Neural-network predictions (not simulated directly):

crystal	symmetry	case	method	remark	result
Sr24Zr3IrO31S	P4mm	-	ML-r2SCAN, quasi-harmonic to first order	-	r2SCAN-calculated average linear thermal expansivity at T = 300 K 10.9 10⁻⁶/K
amorphous WLuYAlOxNy (W:Lu:Y:Al = 59:21:14:6, O:N = 90:10)	-	-	ML-r2SCAN+rVV10	a learned potential made the glass	mass density 6.64 g/cm^3
PbHf0.25Ti0.75O3/Ba0.5Sr0.5TiO3 on SrTiO3(001)	-	-	an ML model of a dielectric-dependent hybrid + SOC	this method failed a lab check	valence-band edge of PbHf₀.₂₅Ti₀.₇₅O₃ above that of Ba₀.₅Sr₀.₅TiO₃ 0.80 eV
Ba₉Sc₂Si₆O₂₄	R-3	-	ML-HSE06 hybrid DFT	-	clamped-ion dielectric permittivity ε(∞) 3.17
Sc₃SnN	Pm-3m	(110) face	ML-r2SCAN meta-GGA	-	electron work function 2.79 eV
cubic PdAs₂ (100) on a rhombohedral B₆O (0001) substrate	-	-	ML-r2SCAN+rVV10	this method failed a lab check	separation work 2.60 J/m²
FeRh4	I4/m	(101) surface	ML-r2SCAN meta-GGA	-	electron work function 4.46 eV
CaNi₄Ga₈	I4/mmm	(001) face	an ML model of the study of adsorption in HSE06 (starting from r2SCAN's structures)	-	E_ads of OH (HSE06) -0.87 eV
ordered In₀.₇₅Al₀.₂₅P	C222₁	-	ML-r2SCAN+rVV10	-	shear modulus G 37.6 GPa
Sr₀.₅Ca₀.₅SnO₃/Ba₀.₅Ca₀.₅Sn₀.₇₅Ti₀.₂₅O₃ (substrate: La₀.₅Bi₀.₅ScO₃(001))	-	-	an ML model of a dielectric-dependent hybrid + SOC	this method failed a lab check	conduction-band edge of Ba₀.₅Ca₀.₅Sn₀.₇₅Ti₀.₂₅O₃ above that of Sr₀.₅Ca₀.₅SnO₃ 0.55 eV
Ba2Ca4MgCdSi4O16	P-1	In on Si's site, in the growth that favours it most	ML-r2SCAN with HSE06 band edges	further charges may be stable	defect formation energy at mid-gap 1.32 eV
P4/nmm SrHCl(001) on I4/mmm Ba2ZnN2(001), fit 2	-	-	ML-r2SCAN+rVV10 with HSE06 band edges	-	valence-band edge of SrHCl above that of Ba₂ZnN₂ -4.45 eV
SiCBr3F3	C2/m	(001) surface	ML-r2SCAN meta-GGA	-	surface energy 0.03 J/m²
SrAg₂SnS₄	I222	(010) face	ML-r2SCAN meta-GGA	-	ionisation energy 5.61 eV
HPu₂F₈	Cm	-	ML-HSE06 hybrid DFT	-	predicted band gap 2.02 eV
Rb₄CaMg₃F₁₂	R-3m	-	ML-r2SCAN meta-GGA	-	static dielectric constant ε_0 6.6
hexagonal Ti₂AlN (0001) on a cubic InSb (110) substrate	-	-	ML-r2SCAN+rVV10	this method failed a lab check	separation work 2.62 J/m²
C14H16N10O8Si2	P-1	-	ML-HSE06 hybrid DFT	-	predicted band gap 4.11 eV
TiTe₂	P4₂/mnm	-	ML-r2SCAN meta-GGA	-	ρ(300 K) 80 uOhm cm
Ca9Sc5Mn12Se30S2	P4mm	-	ML-r2SCAN meta-GGA	-	shear modulus G 26.6 GPa
RbAsO3	Cc	-	ML-DD-RSH-CAM with spin-orbit coupling	-	predicted band gap 8.40 eV
Fm-3m CaO(100) on Fm-3m Li2S(111), fit 2	-	-	ML-r2SCAN+rVV10	this method failed a lab check	separation work 0.58 J/m²
Ti₄GaC₂Te	P-6m2	-	ML-r2SCAN meta-GGA	-	K_0 148 GPa
K3LaAs2	Ibam	(100) surface	ML-r2SCAN meta-GGA	-	surface energy 0.29 J/m²
Ge/In₀.₅₆₂₅Ga₀.₄₃₇₅P (substrate: GaAs₀.₄₃₇₅P₀.₅₆₂₅(001))	-	-	ML-HSE06 + SOC	this method failed a lab check	valence-band edge of Ge above that of In₀.₅₆₂₅Ga₀.₄₃₇₅P 1.01 eV
BaW on amorphous HfO2	-	-	ML-r2SCAN meta-GGA	a learned potential made the glass	unrelaxed work of separation 2.27 J/m²
Au (001) bonded to Hf-terminated SrHfO₃ (010)	-	-	ML-r2SCAN+rVV10	this method failed a lab check	ideal work of separation (W_sep) 1.08 J/m²
rhombohedral Sb₂Te₃ (0001)/tetragonal SrS₂ (100) interface	-	-	ML-r2SCAN+rVV10 with HSE06 band edges	-	valence-band edge of Sb₂Te₃ above that of SrS₂ 0.13 eV
Mg₃V₂O₈	R-3m	F atom occupying an O lattice site	ML-r2SCAN with HSE06 band edges	further charges may be stable	(0/-1) acceptor level above the valence band 4.84 eV
amorphous Ge₀.₄₉Al₀.₃₅Zr₀.₁₆O₁.₈₂₅	-	-	ML-r2SCAN+rVV10	a learned potential made the glass	E_form -2.49 eV atom⁻¹
BeZnGe₂As₄	I-4	Al atom occupying a Ge lattice site, in the growth that favours it most	ML-r2SCAN with HSE06 band edges	further charges may be stable	defect formation energy at mid-gap -0.23 eV
rhombohedral RbYS₂ (10-14) on a cubic MgS (100) substrate	-	-	ML-r2SCAN+rVV10	this method failed a lab check	separation work 0.62 J/m²